Estimated by a model fitted to DFT

{"compound": "YH2(111) [Fm-3m] grown on Cs2O(0001) [R-3m]", "method": "ML-r2SCAN+rVV10", "remark": "this method failed a lab check: work of separation", "W_sep [J m-2]": 0.32}
{"compound": "Cu3Au(110) [Pm-3m] grown on Ti2C(110) [Fd-3m]", "method": "ML-r2SCAN+rVV10", "W_sep [J m-2]": 4.19}
{"compound": "TbHg(100) [Pm-3m] grown on RbHoSe2(10-14) [R-3m]", "method": "ML-r2SCAN+rVV10", "remark": "this method failed a lab check: work of separation", "W_sep [J m-2]": 1.31}
{"compound": "Pnma Sb2S3(100) on Cmc21 Sr2Nb2O7(010)", "method": "ML-r2SCAN+rVV10", "W_sep [J m-2]": 0.32}
{"compound": "HfB2(0001) [P6/mmm] grown on KTbS2(0001) [R-3m]", "method": "ML-r2SCAN+rVV10", "remark": "this method failed a lab check: work of separation", "W_sep [J m-2]": 0.7}
{"compound": "NbN(100) [Fm-3m] grown on KBr(100) [Fm-3m]", "method": "ML-r2SCAN+rVV10", "remark": "this method failed a lab check: work of separation", "W_sep [J m-2]": 0.38}
{"compound": "CdS(110) [F-43m] grown on NdOCl(001) [P4/nmm]", "method": "ML-r2SCAN+rVV10", "W_sep [J m-2]": 0.4}
{"compound": "Fm-3m Co2MnGa(100) on Fm-3m PtIn2(111)", "method": "ML-r2SCAN+rVV10", "W_sep [J m-2]": 2.55}
{"compound": "Ta2C(0001) [P-3m1] grown on MoS2(0001) [P6_3/mmc]", "method": "ML-r2SCAN+rVV10", "remark": "this method failed a lab check: work of separation", "W_sep [J m-2]": 2.29}
{"compound": "Pm-3m YZn(111) on Fm-3m Rh(100)", "method": "ML-r2SCAN+rVV10", "W_sep [J m-2]": 4.39}
{"compound": "CoGe2(110) [Cmce] grown on NbP(101) [I4_1md]", "method": "ML-r2SCAN+rVV10", "W_sep [J m-2]": 3.22}
{"compound": "Sc2C(01-11) [P-3m1] grown on PrMg(110) [Pm-3m]", "method": "ML-r2SCAN+rVV10", "W_sep [J m-2]": 1.84}